Surrogate-model predictions

tetragonal ZrO2, Zn_Zr bound to a nearest-neighbour Zr vacancy, q = -6 by ML-predicted HSE06 => long-range migration barrier 2.58 eV
HfSiO4 (I41/amd), interstitial Te atoms, q = -2, zircon-type by ML-predicted HSE06 => migration barrier 0.63 eV